Surrogate-model predictions

ML-predicted HSE06 hybrid DFT gives a rhenium–zirconium defect pair (Re_Hf–Zr_Hf) in m-hafnia a pairing energy (Re_Hf²⁺ + Zr_Hf⁰ -> (Re_Hf–Zr_Hf)²⁺, positive if bound) of 0 eV. ML-predicted HSE06 hybrid DFT predicts that an aluminum–magnesium defect pair (Al_C–Mg_Si) in 4H-silicon carbide (P6_3mc) has a pairing energy (Al_C⁰ + Mg_Si²⁻ -> (Al_C–Mg_Si)²⁻, positive if bound) of 0.51 eV.